Machine-learning estimates for real and hypothetical materials (not first-principles results):

ML-r²SCAN run on crystalline NiRu on amorphous SiO2 (remark: a learned potential made the glass) finished: ideal work of separation with unrelaxed surfaces = 0.72 J/m²
ML-r2SCAN+U run on K2Ga3Ni2F15 (potassium gallium nickel fluoride) (space group P2/m) finished: enthalpy of formation = -2.83 eV atom⁻¹
ML-r2SCAN+rVV10 run on P42/mnm MoO2(101) on Ima2 Ca2Ga2O5(110) (remark: this method failed a lab check) finished: W_sep = 1.54 J/m²
ML-r²SCAN run on Be12V3Fe10Co6Re3 (space group F-43m) finished: estimated electronic band gap = 0.00 eV